Machine-learning estimates, not calculations

[ML-predicted r²SCAN+rVV10] BeAl2O4 (100) [Pnma] grown on SrAl4O7 (100) [C2/c]: work of separation per unit area = 1.9 J/m2
[ML-predicted r²SCAN+rVV10] MoO2 (100) [P4_2/mnm] grown on KPrS2 (0001) [R-3m] (remark: this method failed a lab check: work of separation): work of separation per unit area = 0.44 J/m2
[ML-predicted r²SCAN+rVV10] Mo2C (111) [Pbcn] grown on Ir (100) [Fm-3m]: work of separation per unit area = 5.2 J/m2
[ML-predicted r²SCAN+rVV10] Pnma NiGe(001) on I222 Ag2BaSnS4(100) (remark: this method failed a lab check: work of separation): work of separation per unit area = 0.9 J/m2
[ML-predicted r²SCAN+rVV10] Mg (0001) [P6_3/mmc] grown on PdAs2 (111) [Pa-3]: work of separation per unit area = 2 J/m2
[ML-predicted r²SCAN+rVV10] Zr5Te4 (100) [I4/m] grown on Ru2Si (010) [Pnma]: work of separation per unit area = 2.2 J/m2
[ML-predicted r²SCAN+rVV10] LaCd (110) [Pm-3m] grown on CuAu3 (110) [Pm-3m]: work of separation per unit area = 3.27 J/m2
[ML-predicted r²SCAN+rVV10] corundum-structured Ga2O3 (0001) with an Ir (001) overlayer (remark: this method failed a lab check: a work of adhesion's change between two substrates): interface separation energy = 1.39 J/m2
[ML-predicted r²SCAN+rVV10] PtSn (10-10) [P6_3/mmc] grown on LaOF (101) [P4/nmm] (remark: this method failed a lab check: work of separation): work of separation per unit area = 0.65 J/m2
[ML-predicted r²SCAN+rVV10] P6/mmm SrAg5(10-10) on C2/c CaGa4O7(100) (remark: this method failed a lab check: work of separation): work of separation per unit area = 2.16 J/m2
[ML-predicted r²SCAN+rVV10] YSi2 (001) [I4_1/amd] grown on LaCuO2 (01-12) [R-3m] (remark: this method failed a lab check: work of separation): work of separation per unit area = 1.18 J/m2
[ML-predicted r²SCAN+rVV10] MgAg (100) [Pm-3m] grown on Au (100) [Fm-3m]: work of separation per unit area = 2.81 J/m2
[ML-predicted r²SCAN+rVV10] HfTe3 (001) [P2_1/m] grown on AlSb (100) [F-43m] (remark: this method failed a lab check: work of separation): work of separation per unit area = 0.5 J/m2
[ML-predicted r²SCAN+rVV10] NdS2 (100) [P2_1/c] grown on Bi2Al4O9 (001) [Pbam]: work of separation per unit area = 0.61 J/m2
[ML-predicted r²SCAN+rVV10] TiGa3 (112) [I4/mmm] grown on PbS (100) [Fm-3m] (remark: this method failed a lab check: work of separation): work of separation per unit area = 1.01 J/m2
[ML-predicted r²SCAN+rVV10] Ir (110) [Fm-3m] grown on TmIn3 (111) [Pm-3m]: work of separation per unit area = 3.89 J/m2
[ML-predicted r²SCAN+rVV10] Ge (100) [Fd-3m] grown on CuInO2 (11-20) [R-3m]: work of separation per unit area = 1.26 J/m2
[ML-predicted r²SCAN+rVV10] CoPt (101) [P4/mmm] grown on Rb2S5 (001) [P2_12_12_1] (remark: this method failed a lab check: work of separation): work of separation per unit area = 1.68 J/m2
[ML-predicted r²SCAN+rVV10] CaPdF6 (01-12) [R-3] grown on Ag2O3 (010) [Fdd2]: work of separation per unit area = 0.82 J/m2
[ML-predicted r²SCAN+rVV10] TaN (11-20) [P-62m] grown on Ba2Nb5O9 (001) [P4/mmm]: work of separation per unit area = 2.01 J/m2
[ML-predicted r²SCAN+rVV10] ScAuSn (110) [F-43m] grown on CdTe (110) [F-43m]: work of separation per unit area = 1.46 J/m2
[ML-predicted r²SCAN+rVV10] NbO (110) with a La (111) overlayer (remark: this method has passed no lab check, and failed one on pairs that react): interface separation energy = 3 J/m2
[ML-predicted r²SCAN+rVV10] Fd-3m HfW2(110) on Pnnm Zr2Se(100): work of separation per unit area = 2.88 J/m2
[ML-predicted r²SCAN+rVV10] Lu2WO6 (001) [P2/c] grown on In2O3 (110) [Ia-3]: work of separation per unit area = 2.58 J/m2
[ML-predicted r²SCAN+rVV10] ZrW2 (100) [Fd-3m] grown on Co2MnSi (110) [Fm-3m]: work of separation per unit area = 4.28 J/m2
[ML-predicted r²SCAN+rVV10] ZnCr2O4 (110) [Fd-3m] grown on TiCoSb (110) [F-43m]: work of separation per unit area = 2.48 J/m2
[ML-predicted r²SCAN+rVV10] IrO2 (100) [P4_2/mnm] grown on Li2Te (111) [Fm-3m] (remark: this method failed a lab check: work of separation): work of separation per unit area = 1.04 J/m2
[ML-predicted r²SCAN+rVV10] NbGa3 (001) [I4/mmm] grown on HoHg (100) [Pm-3m]: work of separation per unit area = 3.01 J/m2
[ML-predicted r²SCAN+rVV10] P-3m1 CaCd2P2(0001) on C2/m Sc2Si2O7(110): work of separation per unit area = 0.6 J/m2
[ML-predicted r²SCAN+rVV10] P6/mmm TaB2(10-11) on P42/mnm ZnF2(101) (remark: this method failed a lab check: work of separation): work of separation per unit area = 1.24 J/m2
[ML-predicted r²SCAN+rVV10] K (111) [Im-3m] grown on Ge4As2Te7 (0001) [R-3m] (remark: this method failed a lab check: work of separation): work of separation per unit area = 0.84 J/m2
[ML-predicted r²SCAN+rVV10] Fm-3m Pd(110) on Cmc21 Ca3Ti2O7(100) (remark: this method failed a lab check: work of separation): work of separation per unit area = 1.31 J/m2